Task: estimate the ML-r²SCAN result for a film of V₃B₂ on boron arsenide (110).
Answer: interface energy 1.8 J/m²

Task: estimate the ML-r²SCAN result for a (0001)-oriented trigonal Mn₃Ni₂Rh₄O₁₆ surface (P3̄1m).
Answer: adsorption energy of CO by r2SCAN -0.9 eV

Task: estimate the ML-r2SCAN+rVV10 with HSE06 band edges result for the nickel disilicide (110)/Ba₂PCl(101̄4) contact (remark: this method failed a lab check).
Answer: electron barrier 0.7 eV

Task: estimate the ML-r²SCAN result for a (100)-oriented cubic MgZn₃O₄ surface (Pm3̄n) (from the bulk band edges).
Answer: ionization potential 5.6 eV

Q: What does ML-r2SCAN with HSE06 band edges give for P vacancy in CaSiP2 (I-42d) (remark: further charges may be stable)?
A: The transition level above valence band (0/-1) is 1.3 eV.

Task: estimate the ML-r2SCAN+rVV10 result for triclinic Cr₂Ga₃SnSbSe₈ (P1̄).
Answer: hole mass 1.6 m_e

Task: estimate the ML-r²SCAN result for hexagonal MoRuSn (P6̄m2).
Answer: shear modulus 63 GPa

Q: What does ML-r2SCAN+rVV10 give for a (001)-oriented tetragonal Mn₂MgBiSe₄ surface (I4̄2m)?
A: The ionization potential is 5.5 eV.

Q: What does ML-r²SCAN give for a (123̄5)-oriented rhombohedral Sc₃Ni₂ surface (R3̄m)?
A: The work function is 3.1 eV.

Task: estimate the ML-r2SCAN+rVV10 result for P4mm PbTiO3(100) on P-3m1 PtS2(0001) (remark: this method failed a lab check).
Answer: work of separation 0.5 J/m²

Q: What does ML-HSE give for triclinic Se₉S₇ (P1)?
A: The estimated band gap is 2.4 eV.

Task: estimate the ML-r2SCAN, from the Fermi surface result for tetragonal Pt₂GeAs₃ (P4̄m2).
Answer: mean plasma frequency 4.2 eV

Q: What does ML-r2SCAN+rVV10 give for orthorhombic C₂₀H₁₈OS (C222₁)?
A: The hole mass is 9 m_e.

Q: What does ML-r2SCAN+rVV10 give for a distrontium silicide (010)/cubic copper(I) iodide (100) junction (remark: this method failed a lab check)?
A: The work of separation is 1.4 J/m².

Q: What does ML-r2SCAN with HSE06's shift give for amorphous Hf65Si19Zr16 oxide (remark: a learned potential made the glass; this method failed a lab check)?
A: The estimated Tauc gap is 5.5 eV.

Q: What does ML-r2SCAN+rVV10 give for a-SnGeTeSe (atomic ratio Sn:Ge:Te:Se = 6:25:27:42) (remark: a learned potential made the glass)?
A: The formation energy is -0.1 eV/atom.